Estimated by a model fitted to DFT

Compound & Theory & Remark & Interface separation energy [J/m²] \\
\hline
tetragonal Ta$_3$B$_2$(111)/CrB-type TaB(010) & estimated r2SCAN+rVV10 & - & 5.6 \\
body-centered cubic W(110)/H-phase Ti$_2$AlN(0001) & estimated r2SCAN+rVV10 & - & 6.1 \\
R-3m LiPb(10-11) on Fm-3m ScB12(110) & estimated r2SCAN+rVV10 & - & 2.3 \\
β-Co(100)/orthorhombic MoO$_3$(100) & estimated r2SCAN+rVV10 & this method failed a lab check: work of separation & 1.5 \\